{"compound": "RbSrTaS₄", "space_group": "P2₁/m", "method": "ML-r²SCAN+rVV10", "m_e* [m_e]": 1.36}
{"compound": "LiInSe2", "space_group": "Pna21", "system": "at 300 K", "method": "ML-r²SCAN+rVV10", "κ_lat without phonon-isotope scattering [W/m-K]": 5.0}
{"compound": "crystalline Hf3W on amorphous HfO2 with 2 O/nm² between them", "method": "ML-r2SCAN", "remark": "a learned potential made the glass; this method failed a lab check", "effective work function of the metal on the dielectric [eV]": 3.59}
{"compound": "amorphous P61N32Au7", "method": "ML-r2SCAN", "remark": "a learned potential made the glass", "mass density [g/cm^3]": 3.89}